# ML estimates

ML-r2SCAN meta-GGA run on Zr4InC3 (P63/mmc) finished: lowest free-carrier plasma energy = 1.63 eV
ML-r2SCAN+rVV10 run on PdSn4As2 (C2/m) finished: density = 6.77 g/cm^3